Estimates for ideal, clean interfaces

surrogate r2SCAN+rVV10 gives cubic PbTe (100) on top of half-Heusler DyNiSb (100) an interface separation energy of 1.44 J m⁻².

surrogate r2SCAN+rVV10 gives Mo₂N (101) covered by Rh (111) (remark: this method has passed no lab check, and failed one on pairs that react) a work of interfacial separation per unit area of 4.11 J m⁻².

surrogate r2SCAN+rVV10 predicts that B2 HoRh (110) on top of cubic Mo₃Ga (110) has an interface separation energy of 3.92 J m⁻².

surrogate r2SCAN+rVV10 predicts that columbite CaNb₂O₆ (100) on top of orthorhombic Au₂O₃ (010) has an interface separation energy of 1.33 J m⁻².

surrogate r2SCAN+rVV10 predicts that orthorhombic CaBr₂ (010) on top of zinc-blende AlSb (100) has an interface separation energy of 0.49 J m⁻².

surrogate r2SCAN+rVV10 predicts that tetragonal K₂PdCl₄ (111) on top of tetragonal LaOCl (001) has an interface separation energy of 0.27 J m⁻².

surrogate r2SCAN+rVV10 gives orthorhombic ZrGeTe₄ (010) on top of stannite Ag₂ZnSnS₄ (001) an interface separation energy of 0.32 J m⁻².

surrogate r2SCAN+rVV10 predicts that P6/mmm LaCu2(10-11) on P-6m2 NbN(10-12) has an interface separation energy of 3.37 J m⁻².